Estimates for ideal, clean interfaces

At the ML-r2SCAN+rVV10 level, Pm-3m CuAu3(110) on P42/mnm MoO2(100) shows a work per unit area to separate the interface into two free surfaces of 1.11 J/m^2.
At the ML-r2SCAN+rVV10 level, Fd-3m NdPt2(111) on Fd-3m YPt2(111) shows a work per unit area to separate the interface into two free surfaces of 4.19 J/m^2.